Properties predicted by machine learning.

[ML-r2SCAN+U and HSE06] triclinic Ni9O14 (P-1): static dielectric constant ε0 = 11.3
[ML-r2SCAN, with HSE06's ε∞] monoclinic IrSrRa2O6 (C2/m): static dielectric constant ε0 = 19.9
[ML-DFT (r2SCAN)] orthorhombic PtAgPS2 (Cmc2_1): static dielectric constant ε0 = 17.3
[ML-B3LYP] orthorhombic Ti15InNaO32 (Pmm2): static dielectric constant ε0 = 27.7